Calculated results with some random noise added

Q: What does approximate HSE06 give for a vacancy–Y defect pair (v_O–Y_Hf) in monoclinic hafnia (remark: the host may rearrange around Y_Hf(+1))?
A: The binding energy (isolated defects minus complex) for Fermi level at the host's own trapped hole's level is 0.27 eV.